Neural-network predictions for possibly hypothetical materials.

ML-r2SCAN+U predicts that monoclinic MgIn3CoNi3Au8O24 (C2/c, monoclinic) has a hole mass of 4.5 mₑ.
ML-r2SCAN+rVV10 predicts that orthorhombic BaSr3Th4In4P12 (Pmm2, orthorhombic) has a hole mass of 0.60 mₑ.